Machine-learning estimates for materials that may not exist

With ML-DFT-HSE06, we obtain for NiMg₁₅O₁₆ in P31m, No. 157 an ε(0) of 9.
Calculations on CaB₅O₇F₃ in Fm3̄m, No. 225 with ML-DFT-r2SCAN yield an ε(0) of 4.5.
Calculations on Sc₄Cu₃Sr₃O₁₂ in I4/mcm, No. 140 with ML-r2SCAN and HSE06 yield an ε(0) of 21.
With ML-DFT-r2SCAN, we obtain for Na5Ho4Si4O16F in I-4 an ε(0) of 11.
Calculations on CsTe₃H in P1, No. 1 with ML-DFT-HSE06 yield an ε(0) of 14.
Calculations on ZrNd₃NaS₇ in P6₃, No. 173 with ML-DFT-r2SCAN yield an ε(0) of 19.
With ML-DFT-r2SCAN, we obtain for V₂Na₄O₇ in P2₁2₁2₁, No. 19 an ε(0) of 7.
With ML-r2SCAN and r2SCAN+rVV10, we obtain for ZnIn4HgSe2S6 in P1 an ε(0) of 11.
With ML-r2SCAN and HSE06, we obtain for NbTiCrO₆ in P312, No. 149 an ε(0) of 57.
Calculations on Ba3Si9B36C in R3m with ML-DFT-r2SCAN yield an ε(0) of 10.
Calculations on Zn₂Ba₃₅O₃₇ in P1, No. 1 with ML-DFT-r2SCAN yield an ε(0) of 36.
Calculations on NaZr₂As₃O₁₂ in R3̄c, No. 167 with ML-DFT-r2SCAN yield an ε(0) of 10.